compound  space group  theory  result
Ba3TeS2  Immm  ML-r2SCAN+rVV10  hole effective mass along [001] 1.13 mₑ
MgMnTi2O6  R3  ML-r2SCAN  energy-harvesting figure of merit FOM_max 0.53 GPa
Y2AuC  P63/mmc  ML-r2SCAN  reflectivity at 650 nm 45.4 %
spinel Y2MgSe4  -  ML-HSE06  estimated SOC-corrected minimum direct gap 2.04 eV
Ca3LaAl11Cu2Ag3  P1  ML-r2SCAN  interband imaginary permittivity ε″ at 1.5 eV 27.6
MoRu2Zn  P4/mmm  ML-r2SCAN  interband imaginary permittivity ε″ at 0.75 eV 30.6
YMg3Pt2  Pmc2_1  ML-r2SCAN  DOS at the Fermi level 0.456 per eV per atom
Fm-3m KF(100)/Pnma YAlO3(100)  -  ML-r2SCAN+rVV10  shortest distance across the interface 2.10 angstrom